Machine-learning estimates, not calculations

{"compound": "Ca(111) on ZnTiO3(10−14)", "method": "ML-estimated r2SCAN+rVV10", "remark": "this method failed a lab check: a work of adhesion's change between two substrates", "ideal work of separation (W_sep) [J m-2]": 1.87}
{"compound": "ScPd3(110) on Pt2Si3(0001)", "method": "ML-estimated r2SCAN+rVV10", "separation work [J m-2]": 3.5}
{"compound": "K2Pt(110) on Dy2O3(110)", "method": "ML-estimated r2SCAN+rVV10", "separation work [J m-2]": 0.97}
{"compound": "LaZn5(0001) on Hf2Si(001)", "method": "ML-estimated r2SCAN+rVV10", "separation work [J m-2]": 3.45}
{"compound": "P63/mmc AuSn(0001) on Pm-3m TbMg(100)", "method": "ML-estimated r2SCAN+rVV10", "separation work [J m-2]": 3.3}
{"compound": "P21212 Pd7Se4(010) on C2/m NbTe2(10-1)", "method": "ML-estimated r2SCAN+rVV10", "separation work [J m-2]": 0.87}
{"compound": "MgCu2(110) on Cs(110)", "method": "ML-estimated r2SCAN+rVV10", "separation work [J m-2]": 0.77}
{"compound": "Fe(110) on TiH2(101)", "method": "ML-estimated r2SCAN+rVV10", "separation work [J m-2]": 3.66}
{"compound": "V2C(110) on SrTl(100)", "method": "ML-estimated r2SCAN+rVV10", "separation work [J m-2]": 2.77}
{"compound": "ZrTe5(010) on BaAg5(10-10)", "method": "ML-estimated r2SCAN+rVV10", "separation work [J m-2]": 1.15}
{"compound": "Ti(0001) on WO3(001)", "method": "ML-estimated r2SCAN+rVV10", "remark": "this method failed a lab check: a work of adhesion's change between two substrates", "ideal work of separation (W_sep) [J m-2]": 3.78}
{"compound": "K(110) on Mo-terminated Mo3Si(001)", "method": "ML-estimated r2SCAN+rVV10", "remark": "this method has passed no lab check, and failed one on pairs that react", "ideal work of separation (W_sep) [J m-2]": 1.02}
{"compound": "Pd3Sn(100) on YSi(010)", "method": "ML-estimated r2SCAN+rVV10", "separation work [J m-2]": 3.18}
{"compound": "HfTe5(010) on Pt2Te3(0001)", "method": "ML-estimated r2SCAN+rVV10", "separation work [J m-2]": 0.26}
{"compound": "SrMg2N2(0001) on SiC(110) [F-43m]", "method": "ML-estimated r2SCAN+rVV10", "separation work [J m-2]": 2.37}
{"compound": "ZrTe2(0001) on BaS3(101)", "method": "ML-estimated r2SCAN+rVV10", "remark": "this method failed a lab check: work of separation", "separation work [J m-2]": 0.32}
{"compound": "TiN(100) on TaS2(0001)", "method": "ML-estimated r2SCAN+rVV10", "separation work [J m-2]": 1.68}
{"compound": "TaNi2(001) on AgAlS2(110)", "method": "ML-estimated r2SCAN+rVV10", "remark": "this method failed a lab check: work of separation", "separation work [J m-2]": 2.32}
{"compound": "P63/mmc Nd(0001) on Fm-3m CoSi2(111)", "method": "ML-estimated r2SCAN+rVV10", "separation work [J m-2]": 3.88}
{"compound": "Pt3Ge(101) on ScPt3(100)", "method": "ML-estimated r2SCAN+rVV10", "separation work [J m-2]": 3.79}
{"compound": "Ba2ZnN2(001) on Nb2Se9(010)", "method": "ML-estimated r2SCAN+rVV10", "separation work [J m-2]": 0.82}
{"compound": "CoAl(110) on SnO2-terminated BaSnO3(001)", "method": "ML-estimated r2SCAN+rVV10", "remark": "this method failed a lab check: a work of adhesion's change between two substrates", "ideal work of separation (W_sep) [J m-2]": 2.1}
{"compound": "Cu(111) on Si2N2O(010)", "method": "ML-estimated r2SCAN+rVV10", "remark": "this method failed its lab check", "ideal work of separation (W_sep) [J m-2]": 1.77}
{"compound": "Ni3B(010) on TmTl(111)", "method": "ML-estimated r2SCAN+rVV10", "separation work [J m-2]": 3.63}